Estimated by a model fitted to DFT

surrogate hybrid DFT (HSE06) gives Al on N's site next to Y on Al's site in wurtzite AlN (P63mc) a complex binding energy (positive means attraction) for Al(N) (q = +4) + Y(Al) (q = +1) -> (Al(N)–Y(Al)) (q = +5) of 1.02 eV.